Estimates for ideal, clean interfaces

| crystal | method | remark | result |
|---|---|---|---|
| AgMg (110) coating on In<sub>2</sub>O<sub>3</sub> (0001) (corundum type) | ML-predicted r²SCAN+rVV10 | this method failed a lab check: a work of adhesion's change between two substrates | interfacial cleavage energy 2.4 J m⁻² |
| tetragonal MnAl (001)/tetragonal Zr<sub>9</sub>S<sub>2</sub> (001) interface | ML-predicted r²SCAN+rVV10 | - | work of separation (WoS) 3.7 J m⁻² |
| orthorhombic Pt<sub>3</sub>Ge<sub>2</sub> (100)/tetragonal SrZnF<sub>4</sub> (112) interface | ML-predicted r²SCAN+rVV10 | this method failed a lab check: work of separation | work of separation (WoS) 0.9 J m⁻² |
| Imma BaAg2(112) on Im-3m V(100) | ML-predicted r²SCAN+rVV10 | - | work of separation (WoS) 2 J m⁻² |
| tetragonal V<sub>3</sub>S (110)/tetragonal Ta<sub>2</sub>Se (001) interface | ML-predicted r²SCAN+rVV10 | - | work of separation (WoS) 1.2 J m⁻² |
| Pnma PbBi2S4(001) on P21/c As2S3(010) | ML-predicted r²SCAN+rVV10 | - | work of separation (WoS) 0.3 J m⁻² |
| cubic InAs (100)/cubic CdS (110) interface | ML-predicted r²SCAN+rVV10 | - | work of separation (WoS) 0.7 J m⁻² |
| tetragonal Nb<sub>3</sub>B<sub>2</sub> (100)/hexagonal Co (10-10) interface | ML-predicted r²SCAN+rVV10 | - | work of separation (WoS) 4.5 J m⁻² |
| orthorhombic PtGe (001)/cubic K<sub>3</sub>OI (100) interface | ML-predicted r²SCAN+rVV10 | this method failed a lab check: work of separation | work of separation (WoS) 1.6 J m⁻² |
| cubic Cu (110)/orthorhombic MoGe<sub>2</sub> (001) interface | ML-predicted r²SCAN+rVV10 | - | work of separation (WoS) 3 J m⁻² |
| tetragonal FePd (101)/orthorhombic BaCu<sub>2</sub>Se<sub>2</sub> (001) interface | ML-predicted r²SCAN+rVV10 | this method failed a lab check: work of separation | work of separation (WoS) 2.1 J m⁻² |
| orthorhombic IrSi (101)/tetragonal TaMoN (001) interface | ML-predicted r²SCAN+rVV10 | - | work of separation (WoS) 1.9 J m⁻² |
| cubic Cu (100)/cubic NdCd (110) interface | ML-predicted r²SCAN+rVV10 | - | work of separation (WoS) 2.5 J m⁻² |
| tetragonal CuGaSe<sub>2</sub> (110)/orthorhombic Bi<sub>2</sub>S<sub>3</sub> (100) interface | ML-predicted r²SCAN+rVV10 | - | work of separation (WoS) 0.4 J m⁻² |
| hexagonal Ti (0001)/trigonal AgScSe<sub>2</sub> (10-10) interface | ML-predicted r²SCAN+rVV10 | this method failed a lab check: work of separation | work of separation (WoS) 2.7 J m⁻² |
| monoclinic MgMoO<sub>4</sub> (110)/trigonal CaZn<sub>2</sub>P<sub>2</sub> (0001) interface | ML-predicted r²SCAN+rVV10 | - | work of separation (WoS) 0.5 J m⁻² |
| cubic Pd (111)/tetragonal NbGa<sub>3</sub> (101) interface | ML-predicted r²SCAN+rVV10 | - | work of separation (WoS) 4 J m⁻² |
| rhombohedral Bi<sub>4</sub>Se<sub>3</sub> (0001)/hexagonal Co (10-10) interface | ML-predicted r²SCAN+rVV10 | - | work of separation (WoS) 1.6 J m⁻² |
| tetragonal WB (112)/cubic TbN (100) interface | ML-predicted r²SCAN+rVV10 | this method failed a lab check: work of separation | work of separation (WoS) 2.3 J m⁻² |
| rhombohedral UO<sub>2</sub>F<sub>2</sub> (0001)/cubic InAs (111)A interface | ML-predicted r²SCAN+rVV10 | - | work of separation (WoS) 0.5 J m⁻² |
| cubic Rh (111)/cubic Rb<sub>2</sub>O (111) interface | ML-predicted r²SCAN+rVV10 | this method failed a lab check: work of separation | work of separation (WoS) 0.7 J m⁻² |
| hexagonal WN (0001)/tetragonal Hf<sub>5</sub>Te<sub>4</sub> (110) interface | ML-predicted r²SCAN+rVV10 | - | work of separation (WoS) 3 J m⁻² |
| P4/nmm LaCuOSe(101) on Pnma Sr2Ge(010) | ML-predicted r²SCAN+rVV10 | - | work of separation (WoS) 1.3 J m⁻² |
| cubic ZrN (100)/orthorhombic AgCd<sub>2</sub>GaS<sub>4</sub> (100) interface | ML-predicted r²SCAN+rVV10 | this method failed a lab check: work of separation | work of separation (WoS) 1.3 J m⁻² |
| tetragonal In (110)/tetragonal AgInSe<sub>2</sub> (101) interface | ML-predicted r²SCAN+rVV10 | this method failed a lab check: work of separation | work of separation (WoS) 0.8 J m⁻² |
| Pm-3m CsBr(110) on P21 Te2O5(001) | ML-predicted r²SCAN+rVV10 | - | work of separation (WoS) 0.4 J m⁻² |
| cubic Pt (110)/trigonal Ho<sub>2</sub>O<sub>2</sub>Se (01-11) interface | ML-predicted r²SCAN+rVV10 | this method failed a lab check: work of separation | work of separation (WoS) 1.9 J m⁻² |
| P4132 Nb3Al2C(100) on R-3m LiPb(10-11) | ML-predicted r²SCAN+rVV10 | - | work of separation (WoS) 2.3 J m⁻² |
| Im-3m W(111) on Fm-3m NbC(100) | ML-predicted r²SCAN+rVV10 | - | work of separation (WoS) 3.5 J m⁻² |
| hexagonal Sr (0001)/cubic MgPd (111) interface | ML-predicted r²SCAN+rVV10 | - | work of separation (WoS) 2.4 J m⁻² |
| Fm-3m Rh(100) on Cmcm Pd3S(111) | ML-predicted r²SCAN+rVV10 | - | work of separation (WoS) 3.6 J m⁻² |
| rhombohedral LiPb (01-12)/cubic Lu<sub>2</sub>Ti<sub>2</sub>O<sub>7</sub> (110) interface | ML-predicted r²SCAN+rVV10 | this method failed a lab check: work of separation | work of separation (WoS) 0.9 J m⁻² |